Values estimated by a neural network for known or invented materials (not first-principles results):

ML-DFT-HSE06 gives La3Te4Au3S2 (R-3m) a predicted band gap with spin-orbit coupling of 1.14 eV.
ML-DFT-r2SCAN predicts that Mn3BeHf4 (Immm) has a lowest plasmon of 17.9 eV.